ML-r2SCAN+rVV10 gives KBa2SnAlH2(CN2) (P3m1) a predicted VBM–CBM gap of 1.41 eV.
ML-r2SCAN+rVV10 with HSE06 band edges gives the Tl(0001)/YOF(0001) interface an n-type barrier height of 2.44 eV.
ML-DFT-r2SCAN gives the potassium lanthanum bismuth oxide K4La3BiO8 (R-3m) a CBM effective mass of 1.41 m₀.
ML-HSE06 with spin–orbit coupling gives the MgTe0.5625S0.4375/ZnTe interface grown on GaSb(110) (remark: this method failed a lab check) a valence band offset (first layer relative to the second layer) of -0.97 eV.
ML-DFT-r2SCAN predicts that the titanium tin antimonide TiSn3Sb5 (Pm) has a ΔH_f of -0.10 eV per atom.
ML-DFT-r2SCAN gives the (111) surface plane of yttrium phosphide Y3P7 (Im-3m) an E_ads(H) from r2SCAN of -0.19 eV.
ML-DFT-HSE06 predicts that the potassium osmium beryllium hydride KOsBeH7 (P-1) has a predicted VBM–CBM gap of 5.00 eV.
ML-RPBE predicts that the (101) surface of Ba2CaGa2Au8S10 (P21/c) has a RPBE-calculated adsorption energy E_ads for OOH of 3.54 eV.
ML-DFT-PBEsol predicts that Ir9PbTiWY4 (P321) has a rigidity modulus of 74 GPa.
ML-r2SCAN+rVV10 gives Mg8S7Te (P2_1/c) (remark: without LO-TO splitting) a maximum zone-center phonon frequency (no LO-TO splitting) of 384 1/cm.
ML-DFT-r2SCAN gives Ni5Ga3 on CdTe(001) an interface energy of 1.06 J/m².
ML-r2SCAN with HSE06 band edges predicts that the WIr/ZnO(10-10) interface (remark: this method failed a lab check) has an n-type barrier height of -0.01 eV.
ML-DFT-r2SCAN predicts that Ba2CoCu2O2S2 (I4/mmm) has a CBM effective mass of 1.89 m₀.
ML-r2SCAN with HSE06 band edges gives Ni2Si on AlGaN2(0001) (remark: this method failed a lab check) an n-type barrier height of 1.95 eV.
ML-r2SCAN with HSE06 band edges predicts that As on Se's site in CdIn4As4Se (R3m) (in the growth that favours it most) (remark: further charges may be stable) has a formation energy (E_F = E_g/2) of 0.37 eV.
ML-DFT-r2SCAN predicts that a neutral Ag vacancy (VAg) in AgGaGeSe4 (I-4) (Ag-rich conditions) has an E_form of 1.07 eV.
ML-DFT-r2SCAN gives AsNNi2Sr (Cmcm) an unscreened plasma frequency of 2.95 eV.
ML-DFT-r2SCAN gives the (210) surface plane of Au-Zn-In compound Au6ZnIn (P4/mmm) a surface energy γ of 0.81 J/m².
ML-r2SCAN and HSE06 gives Rb4Hg2PbF12 (C2/c) a total (electronic + ionic) dielectric constant of 8.8.
ML-r2SCAN+rVV10 predicts that glassy zinc gallium oxide (Ga/(Zn+Ga) = 0.14) (remark: a learned potential made the glass) has a Young's modulus (Y) of 89 GPa.
ML-DFT-r2SCAN predicts that the (122) surface plane of Sr-122 (SrFe2As2) (Amm2) has a surface energy γ of 0.81 J/m².
ML-DFT-HSE06 predicts that amorphous S27Al21Se26Te26 (remark: a learned potential made the glass) has a predicted energy gap excluding band tails of 1.66 eV.
ML-DFT-r2SCAN predicts that Y2Zr3Sn4 (P21/c) has a predicted VBM–CBM gap of 0.00 eV.
ML-DFT-r2SCAN gives the interface between largely disordered BeIr and a-Al2O3, with 7 interfacial O atoms per nm² (remark: a learned potential made the glass) a work of separation W_sep without relaxation of 2.89 J/m².